Output of a DFT surrogate for known or invented materials (not calculations).

- K2NaNpSe4 (P2/m), Na migration by the vacancy mechanism, charge: 3, path: the easiest: ML-r2SCAN+rVV10 on a learned potential's paths migration energy 0.77 eV
- mercury zinc telluride (HgZn7Te8) (No. 216), Zn_i migration, ion charge: 2, path: the easiest: ML-r2SCAN+rVV10 on a learned potential's paths migration energy 0.59 eV
- Cd2Si2AsP3 (No. 5), Cd_i migration, ion charge: 2, path: the easiest: ML-r2SCAN on a learned potential's paths migration energy 0.24 eV
- InBi3Si6O18 (No. 143), Bi vacancy diffusion, ion charge: 2, path: the easiest: ML-r2SCAN on a learned potential's paths migration energy 2.33 eV
- tin titanium oxide (SnTiO4) (No. 2), O vacancy diffusion, ion charge: -2, path: the easiest: ML-r2SCAN on a learned potential's paths migration energy 0.94 eV
- spinel nickel germanate, O vacancy diffusion, ion charge: -2, path: the easiest: ML-r2SCAN on a learned potential's paths migration energy 1.23 eV
- cesium tetrachloroplatinate (No. 123), Cl_i migration, ion charge: -1, path: the easiest: ML-HSE06 on a learned potential's paths migration energy 0.72 eV
- FrBF4 (No. 62), Fr vacancy diffusion, ion charge: 1, path: the easiest: ML-r2SCAN on a learned potential's paths migration energy 0.59 eV
- sodium magnesium gallium telluride (NaMg2GaTe4) (No. 7), Ga_i migration, ion charge: 2, path: the easiest: ML-r2SCAN+rVV10 on a learned potential's paths migration energy 0.55 eV
- Sr3SiPo (Pnma), Sr migration by the interstitial mechanism, charge: 2, path: the easiest: ML-r2SCAN+rVV10 on a learned potential's paths migration energy 0.32 eV
- nickel orthotitanate (No. 227), Ni vacancy diffusion, ion charge: 2, path: the easiest: ML-r2SCAN+U on a learned potential's paths migration energy 1.05 eV
- Ga2AsSi (P63/mmc), As migration by the vacancy mechanism, path: the easiest: ML-r2SCAN on a learned potential's paths migration energy 1.36 eV
- copper tin telluride (Cu4Sn11Te13) (No. 164), Cu vacancy diffusion, ion charge: 1, path: the easiest: ML-HSE06 on a learned potential's paths migration energy 0.92 eV
- ZrVCu4 (F-43m), Zr migration by the interstitial mechanism, path: the easiest: ML-r2SCAN on a learned potential's paths migration energy 0.71 eV
- calcium zinc oxide (CaZn2O4) (No. 88), Ca vacancy diffusion, ion charge: 2, path: the easiest: ML-HSE06 on a learned potential's paths migration energy 1.52 eV
- Sr-Pd-Al compound SrPdAl3 (No. 63), Al vacancy diffusion, path: the easiest: ML-r2SCAN on a learned potential's paths migration energy 0.77 eV
- hafnium tungsten nitride (Hf7WN8) (No. 225), N vacancy diffusion, path: the easiest: ML-r2SCAN on a learned potential's paths migration energy 2.98 eV
- strontium titanium oxide (Sr2Ti7O16) (No. 148), Sr vacancy diffusion, ion charge: 2, path: the easiest: ML-r2SCAN on a learned potential's paths migration energy 1.31 eV
- lanthanum zinc oxide (La2ZnO4) (No. 64), Zn vacancy diffusion, ion charge: 2, path: the easiest: ML-r2SCAN+U on a learned potential's paths migration energy 2.81 eV
- TaCu3TeSe3 (No. 4), Cu_i migration, ion charge: 1, path: the easiest: ML-r2SCAN on a learned potential's paths migration energy 0.19 eV
- BaBi2S6 (P2), Ba migration by the interstitial mechanism, charge: 2, path: the easiest: ML-r2SCAN on a learned potential's paths migration energy 0.69 eV
- Ta-Sc compound Ta2Sc (No. 164), Ta vacancy diffusion, path: the easiest: ML-r2SCAN on a learned potential's paths migration energy 1.04 eV
- ScY3Gd2Sb2O14 (No. 1), Y_i migration, ion charge: 1, path: the easiest: ML-r2SCAN on a learned potential's paths migration energy 1.74 eV
- Ta3Se4 (R-3), Se migration by the vacancy mechanism, path: the easiest: ML-r2SCAN on a learned potential's paths migration energy 2.19 eV
- zinc zirconium oxide (Zn2ZrO4) (No. 91), Zn vacancy diffusion, ion charge: 2, path: the easiest: ML-r2SCAN on a learned potential's paths migration energy 0.31 eV
- lead tin manganese oxide (Pb2SnMnO6) (No. 107), Pb vacancy diffusion, ion charge: 2, path: the easiest: ML-r2SCAN on a learned potential's paths migration energy 2.49 eV
- cobalt(II) sulfide (No. 198), Co_i migration, path: the easiest: ML-r2SCAN on a learned potential's paths migration energy 0.62 eV
- titanium disilicide (No. 63), Si_i migration, path: the easiest: ML-r2SCAN on a learned potential's paths migration energy 0.69 eV
- AsSb3Te6 (No. 166), Te_i migration, path: the easiest: ML-r2SCAN+rVV10 on a learned potential's paths migration energy 0.24 eV
- Sn2MgCdCu4S8 (No. 111), Cu_i migration, ion charge: 1, path: the easiest: ML-HSE06 on a learned potential's paths migration energy 0.19 eV
- copper metaborate (No. 74), O vacancy diffusion, ion charge: -2, path: the easiest: ML-r2SCAN+U on a learned potential's paths migration energy 0.95 eV
- Ti5Si3O (No. 193), O vacancy diffusion, path: the easiest: ML-r2SCAN+U on a learned potential's paths migration energy 2.56 eV